Formula, Space group, System, Functional, E_f [eV]
TlRh3O6, "Cmmm, no. 65", "neutral V(Tl) defect, Tl-rich regime", ML-r2SCAN, 1.91
LaCu2MoO6, "C2/c, no. 15", "neutral V(Cu) defect, Cu-rich regime", ML-r2SCAN, 0.41
LaBeThN3, "P21/m, no. 11", "neutral V(N) defect, N-rich regime", ML-r2SCANh, 2.87
Fe2AlGe, "Fm-3m, no. 225", "neutral V(Fe) defect, Fe-rich regime", ML-r2SCAN, -0.18
Sc4PtTe, "Pnnm, no. 58", "neutral V(Sc) defect, Sc-rich regime", ML-r2SCAN, 1.47
LaNi2Si2, "I4/mmm, no. 139", "neutral V(Si) defect, Si-rich regime", ML-r2SCAN, 2.55
YCu2Bi, "P63/mmc, no. 194", "neutral V(Y) defect, Y-rich regime", ML-r2SCAN, 2.47
Ta36HgSi17C18, "P-6m2, no. 187", "neutral V(C) defect, C-rich regime", ML-r2SCAN, 0.70
ZnScGaO4, "Cmcm, no. 63", "neutral V(Ga) defect, Ga-rich regime", ML-r2SCAN, 8.31
Na2MnNiO4, P2/c, "neutral O vacancy, O-rich", ML-r2SCAN+U, 3.86
MgIr3O, "Pm-3m, no. 221", "neutral V(Ir) defect, Ir-rich regime", ML-r2SCAN, -0.06
YBiO3, C2/c, "neutral O vacancy, O-rich", ML-r2SCAN, 4.10
HfIrCo, Pnma, "neutral Hf vacancy, Hf-rich", ML-r2SCAN, 3.91
ZnCdSe2, "P-4m2, no. 115", "neutral V(Se) defect, Se-rich regime", ML-r2SCAN+rVV10, 3.05
Ca2CrAsO6, "P21/c, no. 14", "neutral V(Cr) defect, Cr-rich regime", ML-r2SCAN+U, 8.35
Cr2Ge2S5, "P-3m1, no. 164", "neutral V(S) defect, S-rich regime", ML-HSE06+D3, 2.12
V5Cr4Co, "P4/mmm, no. 123", "neutral v(Cr) defect, Cr-rich regime", ML-r2SCAN, 2.57
Gd2ZrN3, "P-3m1, no. 164", "neutral V(Gd) defect, Gd-rich regime", ML-r2SCAN, 3.74
CuCd2AlTe4, "I-42m, no. 121", "neutral V(Al) defect, Al-rich regime", ML-r2SCAN+rVV10, 2.90
C4H12N4O6, "C2/c, no. 15", "neutral V(O) defect, O-rich regime", ML-HSE06, 2.52
K3Au3Ge, "C2/m, no. 12", "neutral V(K) defect, K-rich regime", ML-r2SCAN, 1.33
CaB6O10 (calcium hexaborate), "P21/c, no. 14", "neutral V(O) defect, O-rich regime", ML-r2SCAN, 5.88
Ga6Al4O15, "C2/m, no. 12", "neutral V(O) defect, O-rich regime", ML-r2SCAN, 4.52
Ba2HfSe4, I4/mmm, "neutral Se vacancy, Se-rich", ML-r2SCAN+rVV10, 2.58